Estimates, from a fitted model

For each compound: ML-estimated atomic volume Ω [Å³]; ML-estimated thermal conductivity [W m⁻¹ K⁻¹]; ML-estimated enthalpy of formation [eV/at.]
Ge8Cl17BrLi2O8Re2, 24.0, 1.0, -1.3
SmScGe2, 21.3, 16, -0.9
GdSi2O2, 15.68, 7.2, -2.2
Pt2GaCrS4, 17.71, 3.8, -0.68
In6C3N2, 16.08, 8, 0.28
EuSn3Pt, 24.9, 16, -0.71
AlSBr3O2, 25.8, 1.2, -1.4
La(TlO2)3, 14.83, 2.1, -1.6
PtTaAs, 16.20, 3.5, -0.56
DyCr3S4, 17.32, 2.0, -1.2
Pr2Si4Ir6Pt, 16.27, 12, -0.9
FeSiI, 21.3, 4.1, -0.25
H7Te3SeBr3O, 19.40, 0.8, -0.36
SrY2ZnO5, 13.23, 2.3, -3.3
NaCdH2C3O7, 11.20, 1.5, -1.4
CaC2Br3N4O2 (#2), 20.9, 1.6, -0.55